# A fitted model's guesses for known or invented materials (not first-principles results)

[ML-r²SCAN+rVV10 on a learned potential's paths] cubic HgBe7Te8 (space group F-43m, No. 216), interstitial Be (Be_i) diffusion, ion charge: 2, path: the easiest: barrier height for migration = 0.52 eV
[ML-r²SCAN on a learned potential's paths] tetragonal Y6Ge6Te7Se14 (space group I-4, No. 82), migration of the Y vacancy, ion charge: 3, path: the easiest: barrier height for migration = 1.36 eV
[ML-HSE06 on a learned potential's paths] InAlP2 (space group Pna21), P migration by the vacancy mechanism, charge: -3, path: the easiest: barrier height for migration = 1.71 eV
[ML-HSE06 on a learned potential's paths] triclinic C22H12N4 (space group P-1, No. 2), migration of the C vacancy, ion charge: 3, path: the easiest: barrier height for migration = 1.02 eV
[ML-r²SCAN on a learned potential's paths] monoclinic NaBaAlO3 (space group C2/c, No. 15), interstitial Ba (Ba_i) diffusion, ion charge: 3, path: the easiest: barrier height for migration = 0.63 eV
[ML-HSE06 on a learned potential's paths] orthorhombic TaNbN2O2 (space group I222, No. 23), migration of the O vacancy, ion charge: -2, path: the easiest: barrier height for migration = 1.08 eV
[ML-HSE06 on a learned potential's paths] orthorhombic Ag2BiAsSe4 (space group Imma, No. 74), migration of the Se vacancy, ion charge: -2, path: the easiest: barrier height for migration = 0.75 eV
[ML-HSE06 on a learned potential's paths] Ag8TiS6 (space group Pna21), S migration by the vacancy mechanism, charge: -2, path: the easiest: barrier height for migration = 0.59 eV
[ML-r²SCAN on a learned potential's paths] hexagonal MoNb7 (space group P-6m2, No. 187), migration of the Nb vacancy, path: the easiest: barrier height for migration = 0.74 eV
[ML-r²SCAN on a learned potential's paths] cubic trilithium phosphate (Li3PO4) (space group P-43n, No. 218), interstitial Li (Li_i) diffusion, ion charge: 1, path: the easiest: barrier height for migration = 0.43 eV
[ML-r²SCAN on a learned potential's paths] hexagonal V6Ni5 (space group P63/mmc, No. 194), migration of the vanadium vacancy, path: the easiest: barrier height for migration = 0.92 eV
[ML-r²SCAN on a learned potential's paths] tetragonal MgAu5P (space group P4/mmm, No. 123), migration of the Mg vacancy, path: the easiest: barrier height for migration = 1.52 eV
[ML-r²SCAN on a learned potential's paths] CsCuMnF6 (space group C2/c), Mn migration by the vacancy mechanism, charge: 2, path: the easiest: barrier height for migration = 1.47 eV
[ML-r²SCAN on a learned potential's paths] monoclinic Po5S8 (space group C2/m, No. 12), migration of the S vacancy, ion charge: -2, path: the easiest: barrier height for migration = 0.72 eV
[ML-r²SCAN on a learned potential's paths] tetragonal palladium(II) oxide (PdO) (space group P42/m, No. 84), migration of the Pd vacancy, ion charge: 2, path: the easiest: barrier height for migration = 1.66 eV
[ML-r²SCAN on a learned potential's paths] trigonal W12Te2Se11S11 (space group P31m, No. 157), interstitial W (W_i) diffusion, ion charge: 1, path: the easiest: barrier height for migration = 1.37 eV